CuGd$_4$LiO$_8$ (Cmmm, No. 65) | ML-r²SCAN | valence-band separation E$_{v1}$ − E$_{v2}$ within the VBM spin channel 0.102 eV
CaCoO$_4$Pd (Imma, No. 74) | ML-r²SCAN+U | valence-band separation E$_{v1}$ − E$_{v2}$ within the VBM spin channel 0.035 eV
Ba6Co3FeO12 (C2) | ML-r²SCAN+U | valence-band separation E$_{v1}$ − E$_{v2}$ within the VBM spin channel 0.013 eV
Li4Cr3TaO8 (P2/m) | ML-r²SCAN+U | valence-band separation E$_{v1}$ − E$_{v2}$ within the VBM spin channel 0.841 eV
FeGe$_4$O$_{10}$Sr (P4/ncc, No. 130) | ML-r²SCAN+U | valence-band separation E$_{v1}$ − E$_{v2}$ within the VBM spin channel 0.000 eV
LiMn2Fe6O13 (Pnma) | ML-r²SCAN+U | valence-band separation E$_{v1}$ − E$_{v2}$ within the VBM spin channel 0.013 eV
CaNi$_2$O$_6$Te (Pbcn, No. 60) | ML-r²SCAN+U | valence-band separation E$_{v1}$ − E$_{v2}$ within the VBM spin channel 0.000 eV
Mn3Cr2W3O16 (P-1) | ML-r²SCAN+U | valence-band separation E$_{v1}$ − E$_{v2}$ within the VBM spin channel 0.083 eV
CdI$_6$Mn$_2$ (P$\bar{3}$1m, No. 162) | ML-r²SCAN+U+rVV10 | valence-band separation E$_{v1}$ − E$_{v2}$ within the VBM spin channel 0.001 eV
HMnO$_8$Se$_2$ (C2/m, No. 12) | ML-r²SCAN+U | valence-band separation E$_{v1}$ − E$_{v2}$ within the VBM spin channel 0.478 eV
As$_2$CeS$_7$Tl (P2$_1$/c, No. 14) | ML-r²SCAN+rVV10 | valence-band separation E$_{v1}$ − E$_{v2}$ within the VBM spin channel 0.002 eV
F$_6$NiRbSc (Imma, No. 74) | ML-r²SCAN+U | valence-band separation E$_{v1}$ − E$_{v2}$ within the VBM spin channel 0.105 eV
CrNbO$_4$ (Pnc2, No. 30) | ML-r²SCAN+U | valence-band separation E$_{v1}$ − E$_{v2}$ within the VBM spin channel 0.085 eV
AlCoS$_8$Sc$_4$ (F$\bar{4}$3m, No. 216) | ML-r²SCAN | valence-band separation E$_{v1}$ − E$_{v2}$ within the VBM spin channel 0.047 eV
C$_{14}$H$_{14}$Cl$_2$CuS$_2$O$_2$ (P$\bar{1}$, No. 2) | ML-r²SCAN+rVV10 | valence-band separation E$_{v1}$ − E$_{v2}$ within the VBM spin channel 0.155 eV
Ba6Mo3S14 (P3) | ML-r²SCAN+U | valence-band separation E$_{v1}$ − E$_{v2}$ within the VBM spin channel 0.012 eV